Estimates, from a fitted model

Columns: ML-estimated band gap [eV]; ML-estimated thermal conductivity [W/(cm K)]; ML-estimated average atomic volume [Å^3]; ML-estimated rigidity [gigapascals]; ML-estimated highest optical mode frequency [cm⁻¹]
BaRbAlS3: 4.12 0.0096 29 14 472
sodium aurate (NaAuO2): 1.72 0.051 13.1 33 585
RbNb0.96Ta0.04O3: 3.36 0.0237 15.0 40 748
tetragonal In4SiBi2Te (I-42m): 0.11 0.0171 33 18 317
BaCe0.5C0.5N2: 2.60 0.0255 17.9 26 1727
KPrS0.4O1.6: 4.01 0.0242 19.9 36 474
LaCN2Br: 4.18 0.0233 17.2 28 1970
SmAl2FeO6: 2.47 0.0488 10.3 100 795
Cd0.44Ni0.56S: 0.93 0.0268 17.5 28 341
Mn0.4Ru0.6O2: 0.42 0.097 10.2 90 726
CuIn0.7Ga0.3Se2: 1.15 0.0324 23 24 239
Al2Fe: 0.20 0.092 13.1 90 427
Rb(SbO2)2: 3.11 0.0148 19.1 16 740
CsScO2: 4.90 0.0236 18.7 33 636
Co6Ag3As2S9Br3: 1.41 0.0134 19.5 21 435
Ba2Cu2As2S5O10: 2.54 0.0152 16.5 21 923
Rb4PbI6: 3.24 0.00377 46 5.4 110
KSbS6: 2.23 0.0107 26 9 451
PbC8O6: 2.95 0.0335 14.0 11 2194
O0.03N0.97: 6.53 0.0165 18.7 1.6 2504
Cd0.7Mn0.3Eu2Ge2S6O: 2.44 0.0120 23 22 572
SnBAsO4: 3.41 0.0349 13.8 27 1173
CsPbCl0.24Br2.76: 2.38 0.00251 39 7.4 143
Na3Ti2AsSe11: 1.37 0.0080 25 12 342
Sr2PdCl2O2: 1.36 0.0267 18.4 35 479
La3InCuS7: 2.35 0.0101 23 29 392
SrNdCuSe3: 1.99 0.0126 25 26 191
Ca3.19Lu0.81Bi3: 0.27 0.0123 31 24 196
K8Ba2Sr2P2O13: 4.71 0.0092 17.6 22 901
Fe1.84Cu0.16O3: 2.14 0.089 10.2 71 670
Cr0.68Ag0.3InS1.9Se0.1: 0.98 0.0090 21 27 371
cubic Si0.059Ge0.2315N0.6945Sn0.015 (Fd-3m): 3.64 0.202 10.4 140 1156